At the ML-DFT-r2SCAN level, orthorhombic Sn6Si2Bi in Pmm2, No. 25 shows a free-carrier plasma frequency of 5.4 eV. At the ML-DFT-r2SCAN level, tetragonal Mn2Cu3Pd3Pt24 in I4mm, No. 107 shows a free-carrier plasma frequency of 4.3 eV. According to ML-DFT-r2SCAN, Mg2Al3B10 in P6/mmm has a free-carrier plasma frequency of 6.0 eV. According to ML-DFT-r2SCAN, rhombohedral V4Ru5Zn in R-3m, No. 166 has a free-carrier plasma frequency of 3.0 eV. According to ML-r2SCAN+rVV10, monoclinic Ba2Bi3Se6 in C2/m, No. 12 has a free-carrier plasma frequency of 2.2 eV. At the ML-DFT-r2SCAN level, orthorhombic Sr2Au2Sn in Fdd2, No. 43 shows a free-carrier plasma frequency of 1.4 eV. At the ML-DFT-r2SCAN level, tetragonal SrScGa2 in P4/mmm, No. 123 shows a free-carrier plasma frequency of 4.5 eV. At the ML-DFT-r2SCAN level, monoclinic Ba2Pd2Zn in C2/c, No. 15 shows a free-carrier plasma frequency of 2.5 eV. At the ML-DFT-r2SCAN level, orthorhombic TiInCu3Pt in Pmmm, No. 47 shows a free-carrier plasma frequency of 3.5 eV. According to ML-DFT-r2SCAN, Sc3Ir5Si2 in P4/mbm has a free-carrier plasma frequency of 4.0 eV. According to ML-DFT-r2SCAN, monoclinic Mg8GaSi7Rh4 in Pm, No. 6 has a free-carrier plasma frequency of 3.7 eV. According to ML-DFT-r2SCAN, ScZrFeRh in P4mm has a free-carrier plasma frequency of 3.3 eV. According to ML-DFT-r2SCAN, orthorhombic SrCr6Ge6 in Amm2, No. 38 has a free-carrier plasma frequency of 1.5 eV. According to ML-DFT-r2SCAN, La8RuRh2Ir in P2/m has a free-carrier plasma frequency of 2.6 eV. At the ML-DFT-r2SCAN level, Hf2Co3Zn in R-3m shows a free-carrier plasma frequency of 3.6 eV. According to ML-DFT-r2SCAN, monoclinic Ta4VCoSe8 in P2/m, No. 10 has a free-carrier plasma frequency of 1.4 eV. At the ML-DFT-r2SCAN level, orthorhombic LaCuIn in Pnma, No. 62 shows a free-carrier plasma frequency of 2.7 eV. According to ML-DFT-r2SCAN, tetragonal CoAuAl2 in P4/mmm, No. 123 has a free-carrier plasma frequency of 6.0 eV. According to ML-DFT-r2SCAN, hexagonal HfIr3B2 in P6/mmm, No. 191 has a free-carrier plasma frequency of 5.0 eV. At the ML-DFT-r2SCAN level, triclinic TaTi4Nb3In4C4 in P-1, No. 2 shows a free-carrier plasma frequency of 2.8 eV. According to ML-r2SCAN+rVV10, trigonal Fe5S8 in P3, No. 143 has a free-carrier plasma frequency of 0.9 eV. At the ML-r2SCAN+rVV10 level, hexagonal CrSbTe2S2 in P-62m, No. 189 shows a free-carrier plasma frequency of 1.8 eV. According to ML-DFT-r2SCAN, tetragonal Zr9Sc7Mn4P17 in I41/amd, No. 141 has a free-carrier plasma frequency of 2.2 eV. According to ML-DFT-r2SCAN, WCr3B4 in Imm2 has a free-carrier plasma frequency of 2.3 eV.